Estimated by a model fitted to DFT

At the surrogate r2SCAN+rVV10 level, Ba2ZnN2(001) covered by orthorhombic perovskite BaTiO3(100) shows a work of interfacial separation of 3.14 J m-2. At the surrogate r2SCAN+rVV10 level, Fm-3m Pt(110) on P-6m2 ZrTe(10-11) shows a work of interfacial separation of 4.47 J m-2. According to surrogate r2SCAN+rVV10, SnO2(101) covered by TaVO5(100) has a work of interfacial separation of 0.49 J m-2. At the surrogate r2SCAN+rVV10 level, ScPt3(111) covered by WC(11-20) shows a work of interfacial separation of 4.84 J m-2. According to surrogate r2SCAN+rVV10, ZrTe(11-20) covered by AlTi4N3(0001) has a work of interfacial separation of 2.91 J m-2. At the surrogate r2SCAN+rVV10 level, MgTe2(110) covered by SnO2(110) shows a work of interfacial separation of 1.51 J m-2. According to surrogate r2SCAN+rVV10, Pm-3m Ti3InN(100) on Fm-3m NiSi2(110) has a work of interfacial separation of 3 J m-2. According to surrogate r2SCAN+rVV10, TiN(001) on YOF(0001) (rhombohedral oxyfluoride structure) (remark: this method failed a lab check: a work of adhesion's change between two substrates) has a work of separation (WoS) of 0.57 J m-2.